Estimates from a network trained on simulations for real and hypothetical materials (not first-principles results)

ML-hybrid DFT (HSE06) run on amorphous S80Ta15Y5 oxide (remark: a learned potential made the glass) finished: estimated Eg (with band tails) = 4.87 eV